Surrogate-model predictions

Formula & Method & Interface separation energy [J/m^2] \\
\hline
body-centered cubic Ta (100) on top of cubic Ir (100) & ML-estimated r2SCAN+rVV10 & 6.1 \\
NaCl-type PaN (100) on top of L12 Ni$_{3}$Si (111) & ML-estimated r2SCAN+rVV10 & 3.07 \\